Values estimated by a neural network for real and hypothetical materials (not calculations)

When Zr on Ho's site in CsK2Ho(PO4)2 (space group P-3m1) is calculated with ML-HSE06 (remark: further charges may be stable; 4f levels left out), the acceptor level (−/0) above E_v is 6.45 eV.
We ran ML-r²SCAN+rVV10 on Ba2Ga3PaSe6 (space group C2/m) and found that its effective hole mass is 0.71 m_e.
When the InxGa1−xAs (x = 0.8125)–AlxGa1−xSb (x = 0.625) heterointerface, coherently strained to (001)-oriented InP is calculated with ML-HSE06 + SOC (remark: this method failed a lab check), the valence band offset E_v(In0.8125Ga0.1875As) − E_v(Al0.625Ga0.375Sb) is -0.53 eV.
When amorphous Au87P13 is calculated with ML-r2SCAN (remark: a learned potential made the glass), the formation energy E_f is -0.01 eV per atom.
When a (105)-oriented surface of ThGe2 (space group I41/amd, no. 141) is calculated with ML-r2SCAN, the r²SCAN adsorption energy of CO is -1.08 eV.
We ran ML-r²SCAN with HSE06 band edges on a Nb-on-Se antisite defect (NbSe) in Tl3NbSe4 (space group I-43m, no. 217) (remark: further charges may be stable) and found that its acceptor level (−/0) above E_v is 1.52 eV.
When Li2Cu3Ge4O12 (space group P-1, no. 2) is calculated with ML-r²SCAN+U, the formation energy per atom is -1.65 eV per atom.
When CeTe2 (space group R3m, no. 160) is calculated with ML-r2SCAN, the formation energy per atom is -1.37 eV per atom.
When the GaAs1−xSbx (x = 0.3125)–Al0.25Ga0.75As0.375P0.625 heterointerface, coherently strained to (001)-oriented InP is calculated with ML-HSE06 + SOC (remark: this method failed a lab check), the valence band offset E_v(GaAs0.6875Sb0.3125) − E_v(Al0.25Ga0.75As0.375P0.625) is 0.42 eV.
When a hexagonal Co(0001)/cubic Dy2O3(110) stack is calculated with ML-r²SCAN+rVV10 with HSE06 band edges (remark: this method failed a lab check; 4f levels left out), the φ_Bn is 2.00 eV.
When a (211)-oriented surface of Y2CdS4 (space group I-4m2, no. 119) (from the bulk band edges) is calculated with ML-HSE06, the IP is 6.12 eV.
When a (112)-oriented surface of CaZn2AlSi (space group I-4m2, no. 119) is calculated with ML-r2SCAN, the E_vac − E_F is 4.00 eV.
We ran an ML model of a dielectric-dependent hybrid + SOC on the LaInO3–PbZrxSn1−xO3 (x = 0.75) heterointerface, coherently strained to (001)-oriented LaInO3 (remark: this method failed a lab check) and found that its conduction band offset E_c(PbZr0.75Sn0.25O3) − E_c(LaInO3) is -0.83 eV.
When F-43m AlP(110) on Fm-3m Ir2P(110) is calculated with ML-r²SCAN+rVV10 (remark: this method failed a lab check), the work of separation per unit area is 2.91 J/m^2.
We ran ML-r2SCAN on Ca2MgWO6 (space group I4/m, no. 87) and found that its mean κ_lat at room temperature with no phonon–isotope scattering (r2SCAN phonon BTE) is 3.7 W/(m K).
We ran ML-RPBE on a (110)-oriented surface of Ru2AlSn (space group Fm-3m, no. 225) and found that its E_ads of OH (RPBE) is -0.14 eV.